Q: What does ML-r2SCAN+U shifted to the HSE06 gap give for PtAuF6 in C2/c, monoclinic?
A: The direct absorption at 589 nm is 0 per μm.

Q: What does ML-r2SCAN shifted to the HSE06 gap give for Ag2NiP2S6 in C2/c, monoclinic?
A: The direct absorption at 589 nm is 0 per μm.

Task: estimate the ML-r2SCAN shifted to the HSE06 gap+SOC result for K3Tl2Cl5 in Immm, orthorhombic.
Answer: direct absorption at 589 nm 0 per μm

Q: What does ML-r2SCAN shifted to the HSE06 gap give for ZrOSe in P4/nmm, tetragonal?
A: The direct absorption at 589 nm is 3 per μm.

Q: What does ML-r2SCAN shifted to the HSE06 gap give for Cs4TaNb2OsO6F12 in C2/m, monoclinic?
A: The direct absorption at 589 nm is 0 per μm.

Task: estimate the ML-r2SCAN shifted to the HSE06 gap result for Ba4HfTi3O12 in I4mm, tetragonal.
Answer: direct absorption at 589 nm 0 per μm

Task: estimate the ML-r2SCAN shifted to the HSE06 gap result for CaMgPdF6 in P312.
Answer: direct absorption at 589 nm 0 per μm

Q: What does ML-r2SCAN shifted to the HSE06 gap give for LiSbOSe in Pmc2_1, orthorhombic?
A: The direct absorption at 589 nm is 4 per μm.

Task: estimate the ML-r2SCAN+rVV10 shifted to the HSE06 gap result for (C12H14N2)Au2 in P-1.
Answer: direct absorption at 589 nm 0 per μm

Q: What does ML-r2SCAN+U shifted to the HSE06 gap give for Sr3FeNb2O9 in R3, rhombohedral?
A: The direct absorption at 589 nm is 0 per μm.

Q: What does ML-r2SCAN+rVV10 shifted to the HSE06 gap give for Be2SiS4 in P-42m, tetragonal?
A: The direct absorption at 589 nm is 0 per μm.

Task: estimate the ML-r2SCAN shifted to the HSE06 gap result for Ca(N3)2 in P2_1/m, monoclinic.
Answer: direct absorption at 589 nm 0 per μm

Task: estimate the ML-r2SCAN shifted to the HSE06 gap result for BaRhCrO6 in P312, trigonal.
Answer: direct absorption at 589 nm 26 per μm

Q: What does ML-r2SCAN+U shifted to the HSE06 gap give for ZnCrTi(PO4)3 in R3c, rhombohedral?
A: The direct absorption at 589 nm is 0 per μm.

Task: estimate the ML-r2SCAN shifted to the HSE06 gap result for Bi3HfNbO9 in P2_1, monoclinic.
Answer: direct absorption at 589 nm 0 per μm

Q: What does ML-r2SCAN shifted to the HSE06 gap give for Li5La3Bi2F20 in P-1, triclinic?
A: The direct absorption at 589 nm is 0 per μm.

Q: What does ML-r2SCAN shifted to the HSE06 gap give for Pb2TiO(TeO3)2ClF in P21?
A: The direct absorption at 589 nm is 0 per μm.

Task: estimate the ML-r2SCAN+rVV10 shifted to the HSE06 gap result for Si3Ge3Se7S7 in Pmc2_1, orthorhombic.
Answer: direct absorption at 589 nm 0 per μm

Task: estimate the ML-r2SCAN+U shifted to the HSE06 gap result for CoCr3P6Te2O24 in P1, triclinic.
Answer: direct absorption at 589 nm 0 per μm

Q: What does ML-r2SCAN+U shifted to the HSE06 gap give for Sr3ClNiO6 in Cm?
A: The direct absorption at 589 nm is 3 per μm.

Q: What does ML-r2SCAN+rVV10 shifted to the HSE06 gap give for C16H10CdGe6O2 in P-1?
A: The direct absorption at 589 nm is 0 per μm.

Task: estimate the ML-r2SCAN+rVV10 shifted to the HSE06 gap result for Tl3Y3HfS8 in R-3m, rhombohedral.
Answer: direct absorption at 589 nm 0 per μm

Task: estimate the ML-r2SCAN shifted to the HSE06 gap result for CsAgBeF4 in P2_1/m, monoclinic.
Answer: direct absorption at 589 nm 0 per μm

Task: estimate the ML-r2SCAN+rVV10 shifted to the HSE06 gap result for RbLiAg2Br4 in I222, orthorhombic.
Answer: direct absorption at 589 nm 0 per μm

Q: What does ML-r2SCAN+rVV10 shifted to the HSE06 gap give for Rb2ZnCaAs2 in P-4m2, tetragonal?
A: The direct absorption at 589 nm is 5 per μm.

Q: What does ML-r2SCAN+rVV10 shifted to the HSE06 gap give for LaAsS3 in Pnma, orthorhombic?
A: The direct absorption at 589 nm is 6 per μm.

Q: What does ML-r2SCAN+rVV10 shifted to the HSE06 gap give for Rb3LiCe2S6 in C2/m?
A: The direct absorption at 589 nm is 0 per μm.

Q: What does ML-r2SCAN+rVV10 shifted to the HSE06 gap give for C16H10CdP6S2 in P-1?
A: The direct absorption at 589 nm is 0 per μm.

Q: What does ML-r2SCAN shifted to the HSE06 gap give for Ca4ZrTi3O12 in P-1, triclinic?
A: The direct absorption at 589 nm is 0 per μm.

Q: What does ML-r2SCAN shifted to the HSE06 gap give for RbMnClO6 in P312, trigonal?
A: The direct absorption at 589 nm is 0 per μm.

Q: What does ML-r2SCAN+rVV10 shifted to the HSE06 gap give for Cs3Ca3GeTe2As5 in P-1, triclinic?
A: The direct absorption at 589 nm is 4 per μm.

Task: estimate the ML-r2SCAN+U+rVV10 shifted to the HSE06 gap result for Fe2IrBr8 in Cm, monoclinic.
Answer: direct absorption at 589 nm 8 per μm